Surrogate-model predictions for possibly hypothetical materials

| Compound | Symmetry | Functional | m* (hole polaron) [mₑ] |
|---|---|---|---|
| Li2In2TeS3 | No. 5 | ML-r2SCAN+rVV10 and r2SCAN | 0.9 |
| cesium hexabromoplatinate(IV) | No. 225 | ML-DFT (r2SCAN) | 5 |
| ZnBe2Te3 | No. 144 | ML-r2SCAN+rVV10 and r2SCAN | 0.5 |
| Y3AgSnS7 | P63 | ML-DFT (r2SCAN) | 1.4 |
| Mg3Ti2O7 | No. 44 | ML-DFT (r2SCAN) | 5 |
| CsCeCdS3 | No. 63 | ML-r2SCAN+rVV10 and r2SCAN | 16 |
| Cd3Ti2O7 | Imm2 | ML-DFT (r2SCAN) | 3.6 |
| ordered MgSe0.2S0.8 | No. 139 | ML-DFT (r2SCAN) | 1.9 |
| Be2Si2As3P | No. 5 | ML-DFT (r2SCAN) | 0.34 |
| HgZnO2 | Pna21 | ML-DFT (r2SCAN) | 4 |
| Li11TiB3N8 | No. 4 | ML-DFT (r2SCAN) | 8 |
| titanium nickel stannide | No. 216 | ML-DFT (r2SCAN) | 1.5 |
| LuAlGa2P4 | No. 36 | ML-DFT (r2SCAN) | 0.5 |
| Th2N2Po | I4/mmm | ML-DFT (r2SCAN) | 0.5 |
| MgHfN2 | I41/amd | ML-DFT (r2SCAN) | 0.8 |
| SrTb2CaO5 | Pnma | ML-DFT (r2SCAN) | 6 |